Estimated by a model fitted to DFT

polar orthorhombic HfO2, first-neighbour pair formed by Al occupying one Hf site and the Ca_Hf substitutional defect | surrogate HSE06 (remark: shallow levels aren't counted) | transition level for -1/-3 relative to the VBM: 1.79 eV
wurtzite GaN, Ge on Ga's site next to interstitial Cl | ML-estimated HSE06 | binding energy for E_F pinned at the valence band's top: -0.51 eV
CoSi2 in Fm-3m, Lu migration by the vacancy mechanism, fluorite-type, on Co's site, paired with a vacancy of Co | ML-estimated r2SCAN | migration barrier: 2.8 eV
silicon, Zn_Si substitution next to a N interstitial | ML-estimated HSE06 | binding energy (positive if they attract) (Zn_Si(0) + N_i(+1) → Zn_Si–N_i(+1)): 1.51 eV
hafnon, HfSiO4, Ta at a site normally held by Si paired with one N atom in place of a host O atom at nearest-neighbour distance | estimated HSE06 | reaction energy gain for N_O(-1) + Ta_Si(0) → N_O–Ta_Si(-1): 0.26 eV
ZnSe in F-43m, 0 state of mobile interstitial Mn, zinc-blende | surrogate r2SCAN | migration enthalpy: 0.41 eV
tetragonal SnO2 in P42/mnm, migration of the vanadium interstitial, rutile, q=+2 | ML-predicted HSE | migration barrier: 0.95 eV
crystalline InGaZnO4, with Ga and Zn ordered in rows, single O atom replacing In and one Ti atom in place of a host In atom side by side | surrogate HSE06 | binding energy (positive if they attract) (O_In(0) + Ti_In(+1) → O_In–Ti_In(+1)): 0.43 eV